Estimated by a model fitted to DFT

When Ga on Si's site next to Sn on C's site in 3C-SiC (F-43m) is calculated with ML-predicted HSE06, the binding energy for Ga_Si[-1] + Sn_C[0] -> (Ga_Si-Sn_C)[-1] (positive = bound) is -0.16 eV.
We ran estimated HSE06 on the nitrogen-zinc pair (N_O–Zn_Zr) in ordered Hf0.5Zr0.5O2 (Pc, #7) (an ordered alloy) (remark: shallow levels aren't counted) and found that its (+5/+3) charge transition level above the VBM is 0.91 eV.
We ran ML-HSE06 on the carbon-rhenium pair (C_O–Re_Hf) in baddeleyite-type hafnium(IV) oxide (remark: shallow levels aren't counted) and found that its (-2/-3) charge transition level above the VBM is 5.37 eV.
We ran ML-HSE06 on the vacancy-copper pair (V_O–Cu_i) in bromellite (beryllium monoxide) (remark: shallow levels aren't counted) and found that its (+4/+3) charge transition level above the VBM is 1.54 eV.